Estimates, from a fitted model

# ML-estimated energy gap [eV]
Rb3Zn2S8Cu3: 1.32
Na0.25Rb0.75InO2 (No. 166): 3.75
LiY3F10: 10.18
LiTmO2: 6.18
ZrGaCuS4: 1.33
Ge0.46Sn0.54O2: 3.96
Na2CdSnTe4: 1.11
KHgV3O9: 2.43